Estimated by a model fitted to DFT

[ML-predicted r2SCAN] AlN, -1 state of Sb substituting Al and migrating via a Al vacancy, wurtzite: energy barrier for diffusion (excluding formation) = 2.96 eV
[ML-predicted r2SCAN] zinc blende gallium(III) arsenide, migration of the vanadium interstitial, +1 charge state: migration barrier = 0.9 eV
[surrogate HSE06] ferroelectric orthorhombic HfO2, Se_O-V_Hf pair: binding energy for Se_O(+2) + v_Hf(-2) → Se_O–v_Hf(0) = 5.43 eV
[ML-predicted HSE06] 4H-SiC in P63mc, vacancy on the Si sublattice and Pt at a site normally held by C on neighbouring sites: binding energy for Pt_C(+3) + v_Si(0) → Pt_C–v_Si(+3) = 5.64 eV
[estimated r2SCAN] BN in F-43m, Br in interstitial configuration, q = -1, zinc-blende: migration barrier = 2.69 eV
[estimated HSE06] sinoite (Si2N2O), substitutional Y on the Si site as a nearest neighbour of a single Cu interstitial: binding energy of the complex formed via Y_Si(-1) + Cu_i(-1) → Y_Si–Cu_i(-2) = -0.01 eV
[ML-predicted HSE06] cubic Sc2O3 in Ia-3, Cu on Sc's site next to interstitial H (remark: shallow levels aren't counted): -1/-3 ionization level above the VBM = 4.61 eV
[ML-r2SCAN] rutile GeO2, I_O–V_O pair with charge +3: migration barrier = 2.85 eV
[surrogate HSE06] fluorite CaF2, nearest-neighbour configuration of a vacant F site and interstitial C: pair binding energy at total charge +3 = -0.22 eV
[surrogate HSE] diamond (C), substitutional Ge dopant next to interstitial vanadium (remark: shallow levels aren't counted): (-/0) charge transition level above the VBM = 4.43 eV
[estimated HSE06] tetragonal rutile SnO2, substitutional N on the O site and I at a site normally held by O side by side (remark: shallow levels aren't counted): thermodynamic +1/0 level above the valence band = 1.9 eV
[estimated HSE06] bulk 2H-WSe2, interstitial Cu beside In on the W site: binding energy associated with In_W(-1) + Cu_i(+1) → In_W–Cu_i(0) = 0.52 eV
[surrogate HSE06] α-Al2O3, Y on the Al sublattice adjacent to P substituting for O (remark: shallow levels aren't counted): +2/+1 level, VBM-referenced = 2.18 eV
[surrogate r2SCAN] monoclinic ZrO2, substitutional Al on the Zr sublattice diffusing with a Zr vacancy in the -5 charge state: energy barrier for diffusion (excluding formation) = 2.2 eV
[estimated HSE06] rhombohedral LaAlO3 in R-3c, In atom occupying a La site paired with a N atom occupying an O site: pair binding energy for a Fermi level at the valence band's top = 0.74 eV
[ML-estimated HSE06] anatase TiO2 in I41/amd, N_O-Sr_Ti pair: binding energy (positive if they attract) (N_O(+7) + Sr_Ti(-2) → N_O–Sr_Ti(+5)) = 1.94 eV